Rough figures, taken from calculations and perturbed at random

According to approximate HSE06, the Si_Ga-Sn_In complex in InGaZnO4 [P2/m] (an ordered alloy) has a binding energy with the Fermi level at mid-gap of -0.61 eV.

At the approximate HSE06 level, the Bi_Si-N_i pair in diamond cubic Si [Fd-3m] shows a pair binding energy (Bi_Si(+1) + N_i(+1) → Bi_Si–N_i(+2)) of 0.24 eV.

According to approximate HSE06, the nearest-neighbour pair of the V_Ca defect and the Y_Ca substitutional defect in fluorite CaF2 (remark: the host may rearrange around Y_Ca–v_Ca(-3); at or just beyond a band edge in HSE06) has a -1/-3 transition level relative to the CBM (downward) of -0.21 eV.

At the approximate r2SCAN level, La migration by the vacancy mechanism in BN [F-43m] (zinc-blende, on B's site, paired with a vacancy of B, charge -3) shows a long-range migration barrier (in all three dimensions) of 5.1 eV.

At the approximate HSE06 level, F in place of one N atom paired with Mg at a Ga site in hexagonal GaN shows a binding energy of the neutral pair of 3.29 eV.

At the approximate HSE06 level, In on Hf's site next to interstitial H in monoclinic HfO2 shows a binding energy (positive if they attract) (In_Hf(0) + H_i(+1) → In_Hf–H_i(+1)) of 0.31 eV.

At the approximate r2SCAN level, N migration by the vacancy mechanism in InP [F-43m] (zinc-blende, on P's site, paired with a vacancy of P, charge +1) shows an activation energy for migration (in all three dimensions) of 2.81 eV.

According to approximate HSE06, a nearest-neighbor pair of Y on the Al site and Be in place of one Al atom in wurtzite AlN has a charge-neutral pair binding energy of -0.05 eV.

At the approximate HSE06 level, the In vacancy paired with a F atom at an interstitial site in bixbyite In2O3 (remark: v_In–F_i(-2) can rearrange into a lower defect; the host may rearrange around v_In–F_i(-2); v_In–F_i(-4) may not be converged; v_In–F_i can rearrange into a lower defect; at or just beyond a band edge in HSE06) shows a location of ε(-2/-4) above the valence band edge of 2.48 eV.

According to approximate HSE06, a hydrogen interstitial next to an extra, interstitial hydrogen atom in alpha-Al2O3 (remark: a lower state of H_i–H_i(+3) may be missing) has a pair binding energy (H_i(+1) + H_i(+1) + h⁺ → H_i–H_i(+3)) of 0.52 eV.

According to approximate HSE06, a V_Si vacancy beside a N_C substitution in 4H-SiC [P63mc] (remark: N_C–v_Si can rearrange into a lower defect) has a location of ε(-1/-2) above the valence band edge of 1.83 eV.

At the approximate HSE06 level, the nearest-neighbour configuration of a vacancy left by a missing Hf atom and the Ta-on-Hf substitution in HfZrO4 [Pc] (an ordered alloy) (remark: the host may rearrange around Ta_Hf–v_Hf(0); the host may rearrange around v_Hf(-1); v_Hf can rearrange into a lower defect) shows a pair binding energy at total charge 0 of 0.04 eV.